Machine-learning estimates, not calculations

Calculations on a Fe–C defect pair ($\mathrm{Fe_{i}}$–$\mathrm{C_{Ge}}$) in rutile germania [P4$_2$/mnm] with ML-predicted HSE06 hybrid DFT yield a binding energy (positive if they attract) (between neutral defects) of 1.6 eV.

Calculations on interstitial As diffusion in 4H-silicon carbide (q=+3) with ML-predicted HSE06 hybrid DFT yield a migration barrier of 2.63 eV.

With ML-HSE06 hybrid DFT, we obtain for a vacancy–P defect pair ($\mathrm{Vac_{O}}$–$\mathrm{P_{Zr}}$) in monoclinic ordered Hf$_{0.5}$Zr$_{0.5}$O$_2$ [Pc] (ordered alloy structure) (remark: shallow levels aren't counted) a transition level above valence band (-1/-2) of 4.81 eV.

Calculations on a Na–vacancy defect pair ($\mathrm{Na_{i}}$–$\mathrm{Vac_{O}}$) in sapphire (aluminum oxide) with ML-estimated HSE06 hybrid DFT yield a binding energy (positive if they attract) (v_O(+2) + Na_i(+1) → v_O–Na_i(+3)) of -0.45 eV.

Calculations on a vacancy–Br defect pair ($\mathrm{Vac_{O}}$–$\mathrm{Br_{O}}$) in monoclinic hafnia with ML-predicted HSE06 hybrid DFT (remark: shallow levels aren't counted) yield a transition level below conduction band (-2/-3) of 0.04 eV.

Calculations on Ti-vacancy-assisted migration of Ti-site Ca in anatase titanium dioxide (q=-6) with estimated r2SCAN meta-GGA yield a migration barrier of 2.16 eV.

With ML-predicted HSE06 hybrid DFT, we obtain for an In–As defect pair ($\mathrm{In_{Zr}}$–$\mathrm{As_{O}}$) in monoclinic zirconium dioxide [P2$_1$/c] a binding energy (positive if they attract) (Fermi level at the host's own trapped hole's level) of 1.3 eV.

Calculations on Ga-vacancy-assisted migration of Ga-site Ta in GaAs (gallium arsenide) (q=-1) with ML-predicted r2SCAN meta-GGA yield a migration barrier of 2.03 eV.

Calculations on a Cl–Hf defect pair ($\mathrm{Cl_{i}}$–$\mathrm{Hf_{In}}$) in bixbyite indium(III) oxide [Ia$\bar{3}$] with ML-HSE06 hybrid DFT yield a binding energy (positive if they attract) (between neutral defects) of -0.2 eV.

With ML-estimated HSE06 hybrid DFT, we obtain for a S–Lu defect pair ($\mathrm{S_{P}}$–$\mathrm{Lu_{In}}$) in InP (indium phosphide) a binding energy (positive if they attract) (Fermi level at mid-gap) of 0.12 eV.

With ML-r2SCAN meta-GGA, we obtain for interstitial Hf diffusion in fluorite-type calcium fluoride (q=+4) a migration barrier of 2.97 eV.

Calculations on a vacancy of B next to interstitial Fe in h-BN [P63/mmc] with ML-estimated HSE06 hybrid DFT yield a binding energy (positive if they attract) (v_B(0) + Fe_i(+1) → v_B–Fe_i(+1)) of 4.63 eV.

With ML-estimated HSE06 hybrid DFT, we obtain for Cd on Ga's site next to Si on N's site in wurtzite GaN [P63mc] (remark: shallow levels aren't counted) a transition level above valence band (0/-1) of 1.65 eV.

With estimated r2SCAN meta-GGA, we obtain for interstitial Co diffusion in ZnTe (zinc telluride) (q=+1) a migration barrier of 0.49 eV.

Calculations on C on O's site next to interstitial vanadium (V, which isn't a vacancy) in HfSiO4 [I41/amd] with ML-predicted HSE06 hybrid DFT (remark: shallow levels aren't counted) yield a transition level above valence band (+3/+2) of 1.99 eV.

With ML-predicted HSE06 hybrid DFT, we obtain for a vacancy of O next to a vacancy of O in MgO [Fm-3m] a binding energy (positive if they attract) (v_O(+1) + v_O(+1) → v_O–v_O(+2)) of -0.28 eV.

Calculations on a Sb–Ag defect pair ($\mathrm{Sb_{Ga}}$–$\mathrm{Ag_{Ga}}$) in beta-gallium(III) oxide with estimated HSE06 hybrid DFT (remark: shallow levels aren't counted) yield a transition level above valence band (0/-2) of 4.09 eV.

With ML-r2SCAN meta-GGA, we obtain for interstitial Ge diffusion in CdTe (cadmium telluride) (q=+2) a migration barrier of 0.81 eV.

With estimated HSE06 hybrid DFT, we obtain for an O–Ag defect pair ($\mathrm{O_{Si}}$–$\mathrm{Ag_{Si}}$) in tetragonal ZrSiO$_4$ (zirconium silicate) [I4$_1$/amd] (remark: shallow levels aren't counted) a transition level above valence band (+1/0) of 1.38 eV.

Calculations on a vacancy–Te defect pair ($\mathrm{Vac_{N}}$–$\mathrm{Te_{O}}$) in sinoite (disilicon dinitride oxide) with ML-estimated HSE06 hybrid DFT yield a binding energy (positive if they attract) (Fermi level at mid-gap) of 1.49 eV.

With estimated HSE06 hybrid DFT, we obtain for a Sc–Ca defect pair ($\mathrm{Sc_{Sn}}$–$\mathrm{Ca_{Sn}}$) in rutile tin dioxide [P4$_2$/mnm] (remark: shallow levels aren't counted) a transition level above valence band (-1/-2) of 1.53 eV.

Calculations on an O–S defect pair ($\mathrm{O_{i}}$–$\mathrm{S_{O}}$) in hexagonal lanthana with ML-estimated HSE06 hybrid DFT yield a binding energy (positive if they attract) (between neutral defects) of 1.35 eV.

With ML-predicted HSE06 hybrid DFT, we obtain for As on Cu's site next to interstitial O in Cu2O [Pn-3m] a binding energy (positive if they attract) (Fermi level at mid-gap) of 1.67 eV.

With ML-estimated r2SCAN meta-GGA, we obtain for Hf migration by the vacancy mechanism in ZnS [F-43m] (zinc-blende, on Zn's site, paired with a vacancy of Zn, charge 0) a migration barrier of 1.57 eV.